hexagonal Y2Fe5P2Ir3Pd2 (space group #194); ML-r²SCAN; electrical resistivity at 300 K 79 uOhm cm
a-Hf0.8Ba0.2O1.8/GaN; ML-r²SCAN with hybrid band edges (remark: a learned potential made the glass; this method failed a lab check); CBO (Hf0.8Ba0.2O1.8 minus GaN) 1.99 eV
amorphous Hf75Zn25 oxide; ML-r²SCAN (remark: a learned potential made the glass); total dielectric constant (electronic + ionic) 18.5
rhombohedral CaPaAs2(10-17) slab (space group #166); ML-r²SCAN; surface energy per unit area 0.99 J/m2
monoclinic Fe16Al14SiN (space group #8); ML-r²SCAN; estimated energy band gap 0.00 eV
Mg(0001)–rock salt-type KBr(110) interface; ML-r²SCAN+rVV10 with HSE06 band edges; ΦBn 1.89 eV
P-3m1 NiTe2(0001) on Fm-3m CaF2(111); ML-r²SCAN+rVV10 (remark: this method failed a lab check); W_sep 0.26 J/m2
ZrTe(10-10) [P-6m2] on a SrTe(100) [Fm-3m] substrate; ML-r²SCAN+rVV10 with HSE06 band edges (remark: this method failed a lab check); ΦBn 1.90 eV